Calculated results with some random noise added

Task: estimate the approximate hybrid DFT (HSE06) result for La on Zr's site next to Y on Hf's site in HfZrO4 (Pc) (an ordered alloy).
Answer: association energy (La_Zr^{0} + Y_Hf^{0} → (La_Zr-Y_Hf)^{0}, energy released on pairing) 1.06 eV

Q: What does approximate hybrid DFT (HSE06) give for aluminum incorporated on the hafnium sublattice neighboring interstitial lithium in monoclinic hafnium oxide (P2_1/c)?
A: The association energy (neutral defects, energy released on pairing) is 5.25 eV.

Q: What does approximate hybrid DFT (HSE06) give for aluminum incorporated on the tin sublattice neighboring tantalum incorporated on the tin sublattice in rutile tin dioxide (P4_2/mnm)?
A: The association energy (Al_Sn^{0} + Ta_Sn^{+1} → (Al_Sn-Ta_Sn)^{+1}, energy released on pairing) is 0.55 eV.

Q: What does approximate hybrid DFT (HSE06) give for substitutional boron neighboring substitutional tin in silicon-I?
A: The association energy (Fermi energy at mid-gap, energy released on pairing) is 0.09 eV.

Q: What does approximate hybrid DFT (HSE06) give for selenium incorporated on the arsenic sublattice neighboring tin incorporated on the gallium sublattice in zinc-blende gallium arsenide (F-43m)?
A: The association energy (Fermi energy at the valence band edge, energy released on pairing) is -0.52 eV.

Q: What does approximate hybrid DFT (HSE06) give for lanthanum incorporated on the strontium sublattice neighboring a vacancy on the oxygen sublattice in antiferrodistortive strontium titanate (remark: sensitive to the host's soft mode; the perfect host can distort, which the reference lacks)?
A: The association energy (Fermi level at the host's own trapped hole's level, energy released on pairing) is 0.28 eV.

Task: estimate the approximate hybrid DFT (HSE06) result for phosphorus incorporated on the silicon sublattice neighboring a vacancy on the oxygen sublattice in HfSiO4 (hafnium silicate) (I4_1/amd).
Answer: association energy (P_Si^{-1} + V_O^{-2} → (P_Si-V_O)^{-3}, energy released on pairing) 2.16 eV

Task: estimate the approximate hybrid DFT (HSE06) result for iron incorporated on the gallium sublattice neighboring interstitial fluorine in wurtzite gallium nitride (P6_3mc) (remark: Fe_Ga–F_i can rearrange into a lower defect; F_i can rearrange into a lower defect).
Answer: association energy (Fermi energy at mid-gap, energy released on pairing) -0.33 eV

Q: What does approximate hybrid DFT (HSE06) give for germanium incorporated on the aluminum sublattice neighboring titanium incorporated on the aluminum sublattice in sapphire (alumina)?
A: The association energy (neutral defects, energy released on pairing) is 0.32 eV.

Q: What does approximate hybrid DFT (HSE06) give for molybdenum incorporated on the tungsten sublattice neighboring a vacancy on the tungsten sublattice in 2H-tungsten disulfide (P6_3/mmc) (remark: Mo_W–v_W(-3) may not be converged; v_W(-3) may not be converged)?
A: The association energy (Mo_W^{0} + V_W^{-3} → (Mo_W-V_W)^{-3}, energy released on pairing) is 0.06 eV.

Task: estimate the approximate hybrid DFT (HSE06) result for boron incorporated on the silicon sublattice neighboring gallium incorporated on the silicon sublattice in 4H-silicon carbide (P6_3mc).
Answer: association energy (B_Si^{0} + Ga_Si^{-1} → (B_Si-Ga_Si)^{-1}, energy released on pairing) 0.22 eV

Q: What does approximate hybrid DFT (HSE06) give for chlorine incorporated on the oxygen sublattice neighboring a vacancy on the oxygen sublattice in zincite (zinc oxide)?
A: The association energy (neutral defects, energy released on pairing) is -0.11 eV.

Q: What does approximate hybrid DFT (HSE06) give for lithium incorporated on the zinc sublattice neighboring interstitial fluorine in InGaZnO4 (IGZO) (P2/m) (modeled as an ordered alloy) (remark: Li_Zn–F_i(0) can rearrange into a lower defect; Li_Zn–F_i can rearrange into a lower defect; F_i can rearrange into a lower defect)?
A: The association energy (Li_Zn^{0} + F_i^{0} → (Li_Zn-F_i)^{0}, energy released on pairing) is 0.69 eV.

Task: estimate the approximate hybrid DFT (HSE06) result for C on N's site next to Ge on Al's site in wurtzite AlN (P63mc).
Answer: association energy (Fermi energy at mid-gap, energy released on pairing) 1.26 eV

Task: estimate the approximate hybrid DFT (HSE06) result for Mg on B's site next to Si on B's site in BN (F-43m).
Answer: association energy (Mg_B^{0} + Si_B^{+1} → (Mg_B-Si_B)^{+1}, energy released on pairing) 0.79 eV

Q: What does approximate hybrid DFT (HSE06) give for N on P's site next to O on P's site in zinc-blende GaP (F-43m)?
A: The association energy (N_P^{0} + O_P^{-1} → (N_P-O_P)^{-1}, energy released on pairing) is 0.73 eV.